amorphous As68Al32 oxide by an ML model of a learned potential → mass per unit volume 3.27 g/cm^3
a-(Al0.77La0.23)2O3 by an ML model of a learned potential → mass per unit volume 3.92 g/cm^3
amorphous La44S35Sc21 oxynitride with 31% N by an ML model of a learned potential → mass per unit volume 4.99 g/cm^3
amorphous Ge23Sb21As10Ga46 by an ML model of a learned potential → mass per unit volume 5.10 g/cm^3